Estimated by a model fitted to DFT

Within surrogate r2SCAN, the +2 state of Ca_int in cubic BN is found to have a migration barrier of 2 eV.